Calculated results with some random noise added

Within approximate HSE06, interstitial Ni diffusion in zinc-blende BN (neutral) is found to have a migration barrier (in all three dimensions) of 1.35 eV.